The following values are all machine-learning estimates of the named functional's results, rather than calculations or measurements. Some random noise has been added.

Note on a vacancy directly beside the Au_Ge substitutional defect in germanium (remark: all defects neutral): pairwise binding energy with ML-estimated HSE06 is about 1.27 eV.
With ML-estimated HSE06, the total binding energy for a vacancy whose nearest neighbours include four N in silicon (remark: all defects neutral) is 10.34 eV.
The value we adopt for the ML-estimated HSE06 full dissociation energy (cost of separating the cluster into a vacancy and individual dopants, all neutral) of the dopant-decorated vacancy Be3SnV in silicon is 5.2 eV.
For the pair binding energy (neutral charge states, negative if unbound) for Nb substituting for Si with one Nb atom in place of a host Ge atom as its nearest neighbour in SiGe, the ML-estimated HSE06 value is 1.1 eV.
